ML-r²SCAN+rVV10 gives the (101) tetragonal W2Si surface in I4/mcm a vacuum work function of 4.52 eV. ML-r²SCAN+rVV10 predicts that the (105) tetragonal Fe2Hg surface in I4/mmm has a vacuum work function of 4.42 eV.